ML estimates for possibly hypothetical materials (not first-principles results):

1. rhombohedral Al2O3(01-12) on top of tetragonal MgGeAs2(100): ML-r2SCAN+rVV10 (remark: this method failed a lab check) interface separation energy 1.0 J/m2
2. Rh-Cu compound Rh3Cu7 in Im-3m, (111)-oriented surface: ML-r2SCAN work function φ 4.9 eV
3. amorphous B74C26 at 1.972 g/cm³: ML-r2SCAN+rVV10 (remark: a learned potential made the glass) E_form 0.4 eV/atom
4. amorphous La2Si2O7 on Ge7Sn: ML-r2SCAN with hybrid band edges (remark: a learned potential made the glass; this method failed a lab check) conduction-edge offset (barrier for electrons) 3.9 eV
5. CaH3SBr3 in Cm: ML-r2SCAN+rVV10 (remark: without LO-TO splitting) highest optical phonon frequency at Γ 2583 cm^-1
6. orthorhombic Na2PtO2(001)/cubic SrS(100) heterojunction: ML-r2SCAN+rVV10 with HSE06 band edges ΔEv (Na2PtO2 relative to SrS) 0.7 eV
7. In4SnAs2Te in I-42m, interstitial H: an ML model of the study of a defect (r2SCAN+rVV10, against HSE06's band edges) (remark: further charges may be stable) defect formation energy for a midgap Fermi level, minimized over the allowed atomic chemical potentials 1.2 eV
8. 3C-SiC(001) covered by TiPt8: ML-r2SCAN areal energy density of the interface 0.3 J/m2
9. Ba-Rh-Ir-Bi compound BaRhIrBi2 in P21/m, (10-1)-oriented surface: ML-r2SCAN E_ads(H) from r2SCAN -0.5 eV
10. Y-V-Au-Sn compound YVAu2Sn2 in Pmn21: ML-r2SCAN formation energy per atom -0.5 eV/atom
11. a-Si0.9Mg0.1O1.38N0.35–SiGe interface: ML-r2SCAN with hybrid band edges (remark: a learned potential made the glass; this method failed a lab check) conduction-edge offset (barrier for electrons) 3.1 eV
12. H-terminated diamond(110) covered by YNi: ML-r2SCAN areal energy density of the interface 0.2 J/m2
13. Ge0.66Ca0.18Zr0.16O1.585N0.157 glass: ML-r2SCAN+rVV10 (remark: a learned potential made the glass) modulus of elasticity in tension 80 GPa
14. cubic ZnGa2O4(100)/orthorhombic BaZnF4(010) heterojunction: ML-r2SCAN+rVV10 with HSE06 band edges ΔEv (ZnGa2O4 relative to BaZnF4) 1.1 eV
15. BaGa2Se4 in Cccm, (011) surface: ML-r2SCAN ionisation energy 6.2 eV
16. BaAuInGa2 in Imm2, (011) surface: ML-r2SCAN surface energy per unit area 0.7 J/m2
17. Ca5Bi2B2Pd7 in Pm-3m: ML-r2SCAN room-temperature resistivity 36 micro-ohm cm
18. Ga2AsSb(001) covered by YSn3: ML-r2SCAN areal energy density of the interface 0.0 J/m2
19. amorphous Al48N33Hf19 oxynitride with 41% N: ML-r2SCAN with HSE06's shift (remark: a learned potential made the glass; this method failed a lab check) predicted Tauc optical gap 3.7 eV
20. lithium thallium chromium oxide (LiTl3Cr4O14) in P21: ML-r2SCANh (remark: without LO-TO splitting) highest optical phonon frequency at Γ 1033 cm^-1
21. Cu5Si2S7 in Cc, Cu/Si site exchange, charge: 0: ML-r2SCAN total energy change on exchanging the positions of two nearby atoms 1.5 eV
22. Ni-Pt-Cu-Ga compound Ni2PtCuGa4 in Amm2, (010)-oriented surface: ML-r2SCAN work function φ 4.8 eV
23. R3m GeTe(11-20) on I41/amd NbBO4(100): ML-r2SCAN+rVV10 with HSE06 band edges ΔEv (GeTe relative to NbBO4) 3.8 eV
24. MgScMn33S35O4 in P1: ML-r2SCAN+U formation energy per atom -1.2 eV/atom
25. Y2(CN2)3 in C2/m, Zn substituting for Y: ML-r2SCAN with HSE06 band edges (remark: further charges may be stable) (0/1-) level relative to the valence band maximum 1.0 eV
26. lanthanum aluminum molybdenum nitride (La2AlMoN5) in P-31m: ML-r2SCAN+rVV10 predicted bandgap energy 0.5 eV
27. TlPaS2Cl in P21/m: ML-r2SCAN+rVV10 electron effective mass m* 12 m0
28. In-Sn-Bi compound In3Sn8Bi3 in Amm2: ML-r2SCAN+rVV10, from the Fermi surface mean plasma frequency 5.1 eV
29. CsSbS2 in C2/m, neutral Sb vacancy, Sb-rich: ML-r2SCAN+rVV10 formation energy E_f 2.1 eV
30. CsRbPuBr4F2 in C2/m: ML-r2SCAN+rVV10 mh* 4 m0
31. amorphous Y74Ni26 oxide: ML-r2SCAN+rVV10 (remark: a learned potential made the glass) modulus of elasticity in tension 109 GPa
32. 79Sc2O3·11.4P2O5·9.5ZrO2 glass: ML-r2SCAN+rVV10 (remark: a learned potential made the glass) mass density ρm 3.8 g/cm^3